Formula & Symmetry & Theory & Remark & Result \\
\hline
bismuth silver nickel oxide BiAg$_{3}$Ni$_{4}$O$_{12}$ & Im$\bar{3}$ & ML-r2SCAN+U & - & spin polarisation at the Fermi level 99 % \\
Ca3Ga2GeCr & Imm2 & ML-r2SCAN & - & elastic modulus c$_{66}$ 37 GPa \\
scandium tantalum vanadium selenide Sc$_{4}$Ta$_{9}$V$_{9}$Se$_{12}$ & P$\bar{1}$ & ML-r2SCAN & - & absorption cross section per unit volume of a small sphere in water from 700 to 1350 nm 5.1 μm²/μm³ \\
intermetallic Sc$_{2}$NiIrGa$_{4}$ & Pm & ML-r2SCAN & - & solar absorptance at zero transmittance 44 % \\
intermetallic La$_{8}$RuRh$_{3}$ & C222 & ML-r2SCAN & - & absorption cross section per unit volume of a small sphere in water from 700 to 1350 nm 5.8 μm²/μm³ \\
magnesium indium sulfide Mg$_{3}$In$_{2}$S$_{6}$ & R3 & ML-r2SCAN+rVV10 & - & energy separation to the next conduction band 1.4 eV \\
TiO (20$\bar{1}$)/Sb$_{2}$S$_{3}$ (100) interface & - & ML-r2SCAN+rVV10 & - & interface dipole (ID) -1.8 eV \\
rubidium lithium actinium bromide Rb$_{2}$LiAcBr$_{6}$ & Fm$\bar{3}$m & ML-r2SCAN+rVV10 & - & predicted E$_{g}$^dir 4.9 eV \\
C3H12Ag2Cl2N6S3 & P2/c & ML-r2SCAN+SOC & - & SOC-corrected r2SCAN band gap 3.3 eV \\
interface between Sr (111) and MoB (112) & - & ML-r2SCAN+rVV10 & this method failed a lab check & wetting angle θ 0 deg \\
strontium thorium selenide SrTh$_{2}$Se$_{3}$ & Immm & ML-r2SCAN+rVV10 & - & Fermi-level density of states 0.55 per eV per atom \\
CrSeF$_{4}$ & I4 & ML-r2SCAN+rVV10 and r2SCAN & - & maximum thin-film energy harvesting figure of merit 1.5 GPa \\